Estimated by a model fitted to DFT

| Compound | Theory | Remark | Work of separation [J/m²] |
|---|---|---|---|
| R3m GeTe(11-20) on Pnma GdGaO3(001) | ML-estimated r2SCAN+rVV10 | - | 0.62 |
| fcc palladium (111) grown on rhombohedral trinickel diselenide (01$\bar{1}$2) | ML-estimated r2SCAN+rVV10 | - | 2.05 |
| cerium (111) in contact with SrO-terminated strontium titanate (001) | ML-estimated r2SCAN+rVV10 | this method failed a lab check: a work of adhesion's change between two substrates | 1.56 |
| orthorhombic Zr$_{3}$AlN (001) grown on fcc platinum (111) | ML-estimated r2SCAN+rVV10 | - | 5.1 |
| rhombohedral arsenic (0001) grown on cubic trivanadium silicide (111) | ML-estimated r2SCAN+rVV10 | - | 3.35 |
| Fm-3m Co(110) on Pm-3m Ba3SnO(110) | ML-estimated r2SCAN+rVV10 | - | 1.37 |
| cubic tantalum nitride (100) grown on cubic dysprosium dihydride (111) | ML-estimated r2SCAN+rVV10 | - | 2.22 |
| Pnma BaCu2S2(101) on P-3m1 Nd2O2S(0001) | ML-estimated r2SCAN+rVV10 | - | 0.92 |
| trigonal discandium carbide (10$\bar{1}$0) grown on monoclinic lanthanum tantalate (001) | ML-estimated r2SCAN+rVV10 | this method failed a lab check: work of separation | 2.44 |
| rhenium (0001) in contact with ruthenium dioxide (110) | ML-estimated r2SCAN+rVV10 | this method has passed no lab check, and failed one on pairs that react | 3.23 |
| copper (001) in contact with zinc fluoride (110) | ML-estimated r2SCAN+rVV10 | this method failed a lab check: a work of adhesion's change between two substrates | 0.74 |
| P4/mmm FePt(101) on R-3m Ge4As2Te7(0001) | ML-estimated r2SCAN+rVV10 | this method failed a lab check: work of separation | 1.31 |
| orthorhombic Ru$_{2}$Si (010) grown on cubic LaRh$_{2}$ (100) | ML-estimated r2SCAN+rVV10 | - | 3.55 |
| Pu2C3-type yttrium sesquicarbide (100) grown on tetragonal Ba$_{2}$Nb$_{5}$O$_{9}$ (001) | ML-estimated r2SCAN+rVV10 | - | 1.9 |
| tetragonal diiron boride (101) grown on hexagonal palladium silicide (10$\bar{1}$0) | ML-estimated r2SCAN+rVV10 | - | 3.51 |
| indium (101) in contact with TaN-terminated ε-TaN-type tantalum nitride (0001) | ML-estimated r2SCAN+rVV10 | this method has passed no lab check, and failed one on pairs that react | 1.25 |